Estimated by a model fitted to DFT

periclase (magnesia), silver–nitrogen defect pair (Ag_Mg–N_O) by ML-estimated HSE => E_b (Ag_Mg¹⁻ + N_O¹⁻ ⇌ (Ag_Mg-N_O)²⁻, positive = bound) -0.34 eV
β-gallia, nitrogen–manganese defect pair (N_O–Mn_i) by surrogate HSE => E_b (E_F at the CBM, positive = bound) 0.27 eV
monoclinic indium gallium zinc oxide [P2/m, #10], lithium–zirconium defect pair (Li_In–Zr_Ga), ordered arrangement of the alloy atoms by ML-predicted HSE => E_b (Li_In⁰ + Zr_Ga¹⁺ ⇌ (Li_In-Zr_Ga)¹⁺, positive = bound) 0.26 eV
wurtzite gallium(III) nitride, sodium–nitrogen defect pair (Na_Ga–N_i) by ML-HSE (remark: shallow levels aren't counted) => trap level E_t − E_v (0/1+) 1.24 eV
wurtzite BeO [P63mc], Li on Be's site next to interstitial Cr by ML-predicted HSE => E_b (Li_Be¹⁻ + Cr_i²⁺ ⇌ (Li_Be-Cr_i)¹⁺, positive = bound) 1.96 eV
4H-carborundum, silver–vacancy defect pair (Ag_Si–Va_Si) by estimated HSE => E_b (neutral defects, positive = bound) 1.58 eV
polar orthorhombic hafnium dioxide [Pca2_1, #29], lutetium–nickel defect pair (Lu_Hf–Ni_i) by ML-HSE (remark: shallow levels aren't counted) => trap level E_t − E_v (0/1+) 2.55 eV
GaP [F-43m], Mo migration by the interstitial mechanism, zinc-blende, charge +2 by ML-estimated HSE => migration barrier 1.25 eV
sinoite (disilicon dinitride oxide), selenium–nickel defect pair (Se_N–Ni_i) by estimated HSE => E_b (E_F at the VBM, positive = bound) -1.09 eV
rhombohedral lanthanum aluminum oxide, arsenic–zirconium defect pair (As_O–Zr_La) by estimated HSE (remark: shallow levels aren't counted) => trap level E_t − E_v (1+/2+) 2.16 eV
anatase (titania), boron–fluorine defect pair (B_Ti–F_O) by ML-estimated HSE (remark: shallow levels aren't counted) => trap depth E_c − E_t (0/1+) 2.84 eV
h-boron nitride, oxygen–strontium defect pair (O_N–Sr_B) by estimated HSE => E_b (O_N⁰ + Sr_B¹⁻ ⇌ (O_N-Sr_B)¹⁻, positive = bound) 4.12 eV